Ag6Au3In in P21/m, (021)-oriented surface by ML-DFT (r2SCAN) => work function 4.53 eV